ML estimates for known or invented materials (not first-principles results)

1. monoclinic ScHf2LaSb2O12 (space group #5): ML-r2SCAN+rVV10 cohesive energy (E_coh) 6.46 eV atom⁻¹
2. cubic Zr3P4 (space group #220): ML-r2SCAN+rVV10 cohesive energy (E_coh) 5.86 eV atom⁻¹
3. monoclinic Bi7TeSe3 (space group #8): ML-r2SCAN cohesive energy (E_coh) 2.53 eV atom⁻¹
4. tetragonal Be2Ni (space group #123): ML-r2SCAN cohesive energy (E_coh) 4.39 eV atom⁻¹
5. orthorhombic Zn6LaCa (space group #65): ML-r2SCAN cohesive energy (E_coh) 2.12 eV atom⁻¹
6. ScIrZn6 (space group P4/mmm): ML-r2SCAN cohesive energy (E_coh) 2.78 eV atom⁻¹
7. SrSm2Ta2Sb2N4O6 (space group Pnma): ML-r2SCAN+rVV10 cohesive energy (E_coh) 6.34 eV atom⁻¹
8. Ti7VIr2PdRu4 (space group I-4m2): ML-r2SCAN cohesive energy (E_coh) 6.15 eV atom⁻¹
9. Tl3Zn4In2FeTe10 (space group R32): ML-r2SCAN+rVV10 cohesive energy (E_coh) 2.81 eV atom⁻¹
10. LiSc4Al3 (space group R-3m): ML-r2SCAN cohesive energy (E_coh) 3.90 eV atom⁻¹
11. rhombohedral Ta3BC3 (space group #160): ML-r2SCAN cohesive energy (E_coh) 7.95 eV atom⁻¹
12. monoclinic RbAsTe3 (space group #12): ML-r2SCAN cohesive energy (E_coh) 2.44 eV atom⁻¹
13. W4Ge (space group R-3m): ML-r2SCAN cohesive energy (E_coh) 7.05 eV atom⁻¹
14. NiPo (space group P63/mmc): ML-r2SCAN cohesive energy (E_coh) 3.33 eV atom⁻¹
15. CsCr2SbS5 (space group P-4m2): ML-r2SCAN cohesive energy (E_coh) 3.69 eV atom⁻¹
16. La5Sc3Ti4ZnAg (space group I4/mmm): ML-r2SCAN cohesive energy (E_coh) 3.95 eV atom⁻¹